Estimates, from a fitted model

compound | ML-estimated lattice parameter a [Å]
BaTi13O18 (R-3) 7.1
Cs2OsSi2 (P-3m1) 8.4
Zr0.85Nb0.15Si0.5Li0.35 (Fm-3m) 7.9
K0.79Rb2.21Sb2Au3 (R-3m) 6.5
Sr5As12Rh19 (P-62m) 7.7
TlIn0.9Al0.1Te2.04 (I4/mcm) 8.9
GeO8Rb6S (I4_1/amd) 10.2
Zn2AgAsCl2O3 (R32) 7.1
Sc2RuCl3 (P6_3/mmc) 4.82
CeSn3Pd (I4mm) 4.83
Zn3NdP3 (P63/mmc) 4.07
Nb0.95Hf0.05C0.94 (Fm-3m) 4.70
CaZnF3 (Pm-3m) 4.51
Mg2MnCoS4 (Fm-3m) 6.4
Pb2FeRuO6 (Fm-3m) 5.69
Na9MnW6O24 (R-3c) 11.5
(SH4)2MnF6 (Fm-3m) 8.2
BaTiLa2O6 (R3c) 6.24
Zn(BiS3)2 (P4_2/mnm) 5.62
Sn2WO6 (P4_2/mnm) 5.13
MnTlC4N4 (I4_1/a) 8.7
Sr3MgIr0.6Pt0.4O6 (R-3c) 11.0
V0.8Ti0.2C0.87 (Fm-3m) 5.64
KMo3I7 (P-31c) 11.0
Y0.97La0.03SiAu (P6_3mc) 4.30
Sr0.95Ti0.9Cu0.1O3 (Pm-3m) 3.95
CsErF4 (I4_1/a) 7.4
ScZn3N3 (P6_3/mmc) 3.41
NdMn2 (P6_3/mmc) 6.7
Dy4PdMg (F-43m) 13.9
RbH9Mo4O24 (I4/m) 8.3
Ti2SiSn (P6_3/mmc) 4.09